# Properties predicted by machine learning for materials that may not exist

Calculations on AgTe5 [Cmmm] with ML-r²SCAN+rVV10 yield an imaginary part of the interband dielectric function at 2 eV of 16.8. Calculations on HfCuAuAl [F-43m] with ML-r²SCAN yield an imaginary part of the interband dielectric function at 2 eV of 17.9. Calculations on Mg18Al6Zn3Mo2Ir15 [P-6m2] with ML-r²SCAN yield an imaginary part of the interband dielectric function at 2 eV of 21.2. With ML-r²SCAN, we obtain for Y3IrMg [Fmmm] an imaginary part of the interband dielectric function at 2 eV of 15.3.